Estimates, from a fitted model

Columns: ML-estimated fundamental gap [eV]; ML-estimated volume per atom [Å³]; ML-estimated Debye characteristic temperature [K]; ML-estimated highest phonon frequency [cm⁻¹]; ML-estimated shear modulus [GPa]
Cs3 Er3 P4 S16 = 3.11 26.8 200 583 12
As6 Co2 Ge6 Sr1 = 0.53 19.50 320 287 43
Bi1 Cs1 Hg1 Se3 = 1.41 32.7 120 212 11
Ge1 Mg1 O4 Sr1 = 5.40 14.15 450 831 45
AuSe0.9Te0.1 = 0.75 23.3 130 225 13
Hf3 Rb2 Se7 = 1.36 29.3 170 241 18
Cd4 Ga5 Rb1 Te12 = 1.60 32.4 160 228 14
AgGa0.2In0.8Se2 = 1.38 26.6 170 242 14
InSb2O4Cl = 2.79 16.35 290 631 30
Li1 O1 Se1 Tl1 = 1.71 19.84 170 654 13
Cu2SnTe2.7Se0.3 = 0.44 27.6 200 209 19
In1 P2 Rb3 [P2_1/c] = 1.22 35.2 170 289 9
Ba1 Ge1 Na2 O4 = 4.87 15.10 360 760 32
As2 Cs1 H5 O8 = 5.36 13.43 250 2494 11
Ba2P0.05As0.95SbSe5 [P2_1] = 1.37 30.1 180 302 16
NaY(CO3)2 = 6.34 11.74 450 1491 32
europium(III) bromide = 2.45 30.1 150 183 11
Ti(WO4)2 = 3.44 16.56 340 1040 33
CuBiAs6P2 = 0.60 22.6 240 369 26
Mg0.3Cu0.7O = 1.00 9.92 460 588 59
CdO0.72S0.28 = 1.83 17.37 240 471 22
Cs2 Mn3 Se4 = 2.41 29.7 160 243 11
Cu2 S4 Sr2 Ti1 = 1.54 20.1 320 392 34
Cu0.55Ga0.4Ge0.6S2 = 2.34 20.2 320 404 29